{"compound": "cubic cadmium barium oxide (Cd3BaO4)", "space_group": "#215", "system": "300 K", "method": "ML-r²SCAN", "isotopically pure lattice thermal conductivity [W/(m K)]": 4.6}
{"compound": "tetragonal sodium gold oxide (Na3AuO3)", "space_group": "#136", "system": "300 K", "method": "ML-r²SCAN", "isotopically pure lattice thermal conductivity [W/(m K)]": 3.8}